These calculated values have been blurred a little, so none is exact

approximate HSE06 predicts that Li at a Be site paired with Li at a Be site in wurtzite BeO [P63mc] has a binding energy (positive if they attract) (Li_Be(0) + Li_Be(0) → Li_Be–Li_Be(0)) of 0.26 eV. approximate HSE06 gives the N-on-O substitution and one F atom in place of a host O atom on neighbouring sites in alpha-Al2O3 [R-3c] (remark: F_O–N_O(+4) may not be converged; the host may rearrange around F_O–N_O(+4); N_O(+4) may not be converged) a binding energy (positive if they attract) (Fermi level at the valence band's top) of -0.7 eV. approximate HSE06 gives an extra H atom between lattice sites directly beside a single O interstitial in Hf0.5Zr0.5O2 in hafnia's polar orthorhombic form, with Hf and Zr in alternate (001) planes a +1/-1 ionization level above the VBM of 2.09 eV. approximate HSE06 gives an extra, interstitial O atom in polar orthorhombic HfO2 (remark: the host may rearrange around O_i(+2)) a transition level for +2/0 relative to the VBM of 1.02 eV.